Surrogate-model predictions

cubic GaAs(100)/tetragonal Cu₂CdGeSe₄(001) stack; ML-estimated r²SCAN+rVV10; work of separation: 1.15 J/m2
Cmcm LaRh(010) on P42/nmc Nb4O5(100); ML-estimated r²SCAN+rVV10; work of separation: 2.09 J/m2
R-3m BaNiF6(10-10) on P4/mbm KAlF4(001); ML-estimated r²SCAN+rVV10; work of separation: 0.2 J/m2
Cr(110) on NbSi2(0001) (C40 structure); ML-estimated r²SCAN+rVV10 (remark: this method has passed no lab check, and failed one on pairs that react); work of separation: 4.41 J/m2
Pm-3m CoAl(111) on I-42d MgGeAs2(110); ML-estimated r²SCAN+rVV10 (remark: this method failed a lab check: work of separation); work of separation: 2.81 J/m2
hexagonal Zr₅Ge₃(0001)/scheelite-type SrZnF₄(112) stack; ML-estimated r²SCAN+rVV10 (remark: this method failed a lab check: work of separation); work of separation: 1.7 J/m2
tetragonal MnGa(001)/rhombohedral RbNdSe₂(101̄1) stack; ML-estimated r²SCAN+rVV10 (remark: this method failed a lab check: work of separation); work of separation: 1.02 J/m2
IrO₂(101) (rutile type)–Y(0001) interface; ML-estimated r²SCAN+rVV10 (remark: this method has passed no lab check, and failed one on pairs that react); work of separation: 5.82 J/m2